Surrogate-model predictions

1. cubic Co2MnGe(100) on a TiO2(100) [P42/mnm] substrate: surrogate r2SCAN+rVV10 (remark: this method failed a lab check: work of separation) work of separation 1.44 J/m²
2. cubic RbF(100) on a tetragonal KAlF4(001) substrate: surrogate r2SCAN+rVV10 work of separation 0.24 J/m²